Task: estimate the ML-r²SCAN result for the (110) surface of RaSr3AlSi2NO8 (space group P-421m).
Answer: surface formation energy 1.15 J m-2

Q: What does ML-r²SCAN give for the neutral tantalum vacancy in manganese tantalum sulfide (MnTa3S6) (space group P6_322) (Ta-rich)?
A: The formation energy is 4.56 eV.

Task: estimate the ML-DD-RSH-CAM result for a nitrogen antisite on the germanium site in SrGe7P5N5 (space group C2/m) (remark: further charges may be stable).
Answer: trap level Et − Ev (+1/0) 0.99 eV

Task: estimate the ML-HSE06 with spin–orbit coupling result for Ge/AlAs0.875P0.125 on InP(001) (remark: this method failed a lab check).
Answer: conduction band offset (second layer relative to the first layer) 0.27 eV

Q: What does ML-r2SCAN+rVV10 give for amorphous Mg70Si21Fe9 oxynitride with 17% N (remark: a learned potential made the glass)?
A: The elastic modulus (E) is 125 GPa.

Q: What does ML-r2SCAN+rVV10 give for face-centered cubic Pt (100)/cubic MgAl2O4 (110), lattice match 2 (remark: this method failed a lab check)?
A: The interfacial work of separation is 1.47 J m-2.

Q: What does ML-r2SCAN+rVV10 give for a dilute Sn solute in carbon (C) (space group P6_3/mmc)?
A: The solution energy relative to the elemental solute is 7.28 eV.

Task: estimate the ML-r2SCAN on a learned potential's paths result for bismuth diffusion via vacancies in Bi2Ge2Se7 (space group C2/m) (ion charge: 3, path: the easiest).
Answer: diffusion energy barrier 1.02 eV